Machine-learning estimates, not calculations

With estimated HSE06, we obtain for Nb migration by the vacancy mechanism in ZnO (P63mc) (wurtzite, on Zn's site, paired with a vacancy of Zn, charge 0) a migration barrier of 1.57 eV.
Calculations on vanadium hopping between interstitial positions in β-gallium(III) oxide (q=+1) with ML-predicted r²SCAN yield a migration barrier of 0.83 eV.
With estimated r²SCAN, we obtain for the I–vacancy pair moving on the O sublattice in monoclinic hafnia (q=+3) a migration barrier of 2.66 eV.
Calculations on the Ga–vacancy pair moving on the Si sublattice in fluorite-type nickel disilicide with estimated r²SCAN yield a migration barrier of 1.77 eV.
Calculations on the As–vacancy pair moving on the P sublattice in GaP (gallium phosphide) (q=-1) with ML-r²SCAN yield a migration barrier of 2.75 eV.
With ML-r²SCAN, we obtain for Zn migration by the interstitial mechanism in ZrO2 (P42/nmc) (tetragonal, charge +2) a migration barrier of 1.71 eV.
With ML-HSE06, we obtain for As hopping between interstitial positions in anatase titanium dioxide (q=+3) a migration barrier of 1.47 eV.
Calculations on Sr migration by the vacancy mechanism in C (Fd-3m) (diamond-cubic, on C's site, paired with a vacancy of C, charge +2) with ML-predicted HSE06 yield a migration barrier of 7.58 eV.
With ML-HSE06, we obtain for the O–vacancy pair moving on the Si sublattice in 4H-silicon carbide (q=+1) a migration barrier of 6.21 eV.
Calculations on the Re–vacancy pair moving on the Zr sublattice in rock salt zirconium nitride with ML-r²SCAN yield a migration barrier of 3.9 eV.
With ML-estimated HSE06, we obtain for Co migration by the interstitial mechanism in AlAs (F-43m) (zinc-blende, charge +3) a migration barrier of 1.45 eV.
With ML-predicted HSE06, we obtain for Ni migration by the interstitial mechanism in InP (F-43m) (zinc-blende, charge +1) a migration barrier of 0.47 eV.
With estimated r²SCAN, we obtain for the Nb–vacancy pair moving on the Ag sublattice in Ag (silver) a migration barrier of 0.65 eV.
Calculations on C hopping between interstitial positions in θ-aluminum oxide (q=+2) with ML-r²SCAN yield a migration barrier of 1.3 eV.
Calculations on S hopping between interstitial positions in garnet YAG (q=+2) with estimated r²SCAN yield a migration barrier of 1.24 eV.
With ML-estimated r²SCAN, we obtain for the I–vacancy pair moving on the N sublattice in zinc blende boron nitride (q=+3) a migration barrier of 7.03 eV.
With ML-predicted r²SCAN, we obtain for I hopping between interstitial positions in zinc blende ZnS (q=+3) a migration barrier of 1.14 eV.
Calculations on the Cu–vacancy pair moving on the Ga sublattice in GaAs (gallium arsenide) (q=-5) with estimated r²SCAN yield a migration barrier of 1.91 eV.
Calculations on H migration by the vacancy mechanism in TiSi2 (Fddd) (C54, on Si's site, paired with a vacancy of Si) with ML-predicted r²SCAN yield a migration barrier of 0.76 eV.
Calculations on the Co–vacancy pair moving on the Au sublattice in Au (gold) with surrogate r²SCAN yield a migration barrier of 0.62 eV.
With ML-r²SCAN, we obtain for the Cl–vacancy pair moving on the N sublattice in orthorhombic disilicon dinitride oxide (q=+3) a migration barrier of 4.4 eV.
Calculations on Bi hopping between interstitial positions in α-quartz silica (q=-1) with surrogate HSE06 yield a migration barrier of 0.78 eV.
With ML-r²SCAN, we obtain for In migration by the vacancy mechanism in Rh (Fm-3m) (fcc, on Rh's site, paired with a vacancy of Rh) a migration barrier of 2.04 eV.
Calculations on Ru hopping between interstitial positions in ZnTe (zinc telluride) (q=0) with ML-r²SCAN yield a migration barrier of 0.88 eV.